Surrogate-model predictions

compound	space group	system	theory	remark	result
monoclinic HfO2	P21/c	Cu_Hf-Sr_Hf complex	estimated HSE06	shallow levels aren't counted	transition level above valence band (-4/-5) 3.79 eV
θ-Al2O3	-	Zr in place of one Al atom beside an Ag atom occupying an Al site	ML-HSE06	shallow levels aren't counted	-1/-2 level relative to the VBM 6.27 eV
zircon-type HfSiO4	-	substitutional Cd on the Hf site paired with Cl on the O sublattice at nearest-neighbour distance	estimated HSE06	shallow levels aren't counted	thermodynamic +1/0 level above the valence band 0.62 eV
4H-SiC	-	B on C's site next to Mg on Si's site	ML-HSE06	shallow levels aren't counted	location of ε(-1/-2) above the valence band edge 1.76 eV